These calculated values have been blurred a little, so none is exact

Task: estimate the approximate HSE06 result for a nearest-neighbor pair of the O vacancy and a Ti atom occupying a Hf site in monoclinic HfO2 (space group P21/c).
Answer: transition level for 0/-1 relative to the VBM 4.04 eV

Q: What does approximate HSE06 give for the nearest-neighbour configuration of a single Ge atom replacing Al and Zn on the Al sublattice in wurtzite AlN (space group P63mc)?
A: The thermodynamic 0/-2 level above the valence band is 5.03 eV.

Q: What does approximate HSE06 give for a N_O substitution beside lanthanum in place of one zirconium atom in HfZrO4 (space group Pc) (an ordered alloy) (remark: the host may rearrange around La_Zr–N_O(+6); La_Zr–N_O(+6) may not be converged; La_Zr–N_O(+4) has rearranged away from the named sites; La_Zr–N_O(+4) may not be converged)?
A: The location of ε(+6/+4) above the valence band edge is 0.65 eV.

Q: What does approximate HSE06 give for the Al_Zr-Si_Zr pair in monoclinic ZrO2?
A: The 0/-1 thermodynamic level (from VBM) is 1.49 eV.

Task: estimate the approximate HSE06 result for F at a site normally held by N with Si occupying one Ga site as its nearest neighbour in wurtzite GaN.
Answer: transition level above valence band (+3/+1) 2 eV

Q: What does approximate HSE06 give for substitutional Sb on the Si sublattice beside Pt on the Si site in diamond cubic Si?
A: The transition level above valence band (+1/0) is 1.13 eV.

Q: What does approximate HSE06 give for the Mg_C-C_i pair in diamond (remark: Mg_C–C_i(+1) has rearranged away from the named sites)?
A: The thermodynamic +1/-1 level above the valence band is 2.68 eV.